BaTi₀.₂₅Hf₀.₇₅O₃/YInO₃ heterojunction on BiScO₃(001) by an ML model of a dielectric-dependent hybrid with spin–orbit coupling (remark: this method failed a lab check) → Ev(BaHf₀.₇₅Ti₀.₂₅O₃) - Ev(YInO₃) -0.33 eV